Rough figures, taken from calculations and perturbed at random

B on C's site next to N on C's site in C in Fd-3m was studied in approximate HSE, where its charge-state transition level (0/-) referenced to the VBM equals 4.06 eV.
Be on In's site next to Zn on In's site in zinc-blende InP in F-43m was studied in approximate HSE (remark: the host may rearrange around Be_In–Zn_In(0)), where its binding energy (neutral pair from neutral constituents, isolated defects minus complex) equals 0.45 eV.
Si on Al's site next to a vacancy of Al in zinc-blende AlAs in F-43m was studied in approximate HSE (remark: Si_Al–v_Al can rearrange into a lower defect), where its charge-state transition level (-/2-) referenced to the VBM equals 1.51 eV.
Within approximate HSE, the Al-Cd pair (AlGa–CdGa) in wurtzite gallium nitride in P6_3mc is found to have a charge-state transition level (0/-) referenced to the VBM of 0.5 eV.
Within approximate HSE, migration of the Hf interstitial in zinc-blende gallium phosphide in F-43m (net charge 0, unpaired electrons: 2) is found to have a migration barrier in all three dimensions of 1.41 eV.
Within approximate r²SCAN, migration of the Sn interstitial in monoclinic hafnium oxide in P2_1/c (net charge +4) is found to have an E_m in the (-1 0 2) plane of 2.59 eV.
The B-Si pair (BSi–SiN) in β-silicon nitride in P6_3/m was studied in approximate HSE (remark: B_Si–Si_N can rearrange into a lower defect), where its binding energy (B_{Si}⁰ + Si_{N}²⁺ -> (B_{Si}–Si_{N})²⁺, isolated defects minus complex) equals 3.96 eV.
Within approximate r²SCAN, diffusion of the C_{O}-V_{O} complex in wurtzite zinc oxide in P6_3mc (net charge 0) is found to have a migration barrier in all three dimensions of 1.11 eV.
Within approximate HSE, the Sr-Y pair (SrHf–YHf) in ordered Hf0.5Zr0.5O2 in Pc (modeled as an ordered alloy) (remark: the host may rearrange around Sr_Hf–Y_Hf(+2); the host may rearrange around Sr_Hf(+2)) is found to have a binding energy (Sr_{Hf}²⁺ + Y_{Hf}⁰ -> (Sr_{Hf}–Y_{Hf})²⁺, isolated defects minus complex) of -0.3 eV.
Within approximate HSE, migration of the Ru interstitial in bulk 2H-molybdenum disulfide in P6_3/mmc (net charge 0) (remark: At the highest saddle the closed shell isn't the lowest electronic state; If the spin changes on the way, to 2 unpaired electrons, the barrier in r2SCAN could be as low as 0.87 eV; If the spin changes on the way, to 2 unpaired electrons, the barrier in HSE06 could be as low as 0.78 eV) is found to have an E_m in the (0 0 1) plane of 1.06 eV.
Within approximate HSE, Al on Zn's site next to interstitial F in InGaZnO4 in P2/m (an ordered alloy) (remark: the host may rearrange around Al_Zn–F_i(+1)) is found to have a charge-state transition level (+/0) referenced to the VBM of 0.2 eV.
Si on Al's site next to Ti on Al's site in alpha-Al2O3 in R-3c was studied in approximate HSE, where its binding energy (Si_{Al}⁺ + Ti_{Al}⁰ -> (Si_{Al}–Ti_{Al})⁺, isolated defects minus complex) equals 0.1 eV.
The Si-vacancy pair (SiB–VB) in boron nitride (BN) in F-43m was studied in approximate HSE, where its binding energy (Si_{B}⁺ + V_{B}⁰ -> (Si_{B}–V_{B})⁺, isolated defects minus complex) equals 0.31 eV.
Diffusion of the W_{Al}-V_{Al} complex in fcc aluminum in Fm-3m was studied in approximate r²SCAN, where its migration barrier in all three dimensions equals 2.59 eV.
The F-H pair (F_{O}–H_{i}) in hafnium silicate (HfSiO4) in I4_1/amd was studied in approximate HSE, where its binding energy (F_{O}⁺ + H_{i}⁺ -> (F_{O}–H_{i})²⁺, isolated defects minus complex) equals -0.06 eV.
Se on As's site next to Sn on Ga's site in zinc-blende GaAs in F-43m was studied in approximate HSE, where its binding energy (Se_{As}⁺ + Sn_{Ga}⁺ -> (Se_{As}–Sn_{Ga})²⁺, isolated defects minus complex) equals -0.39 eV.